Estimates for ideal, clean interfaces

compound & theory & remark & work per unit area to separate the interface into two free surfaces [J m⁻²] \\
\hline
Ni(110) [Fm$\bar{3}$m]/AgSbF$_6$(110) [Ia$\bar{3}$] stack & ML-predicted r2SCAN+rVV10 & this method failed a lab check: work of separation & 1.29 \\
CoSi(111) [P2$_1$3]/PtS$_2$(0001) [P$\bar{3}$m1] stack & ML-predicted r2SCAN+rVV10 & this method failed a lab check: work of separation & 2.37 \\